hexagonal Ta₅Si₃O (P6₃/mcm) was studied in ML-r2SCAN meta-GGA, where its DOS at E_F with SOC equals 0.379 per eV per atom.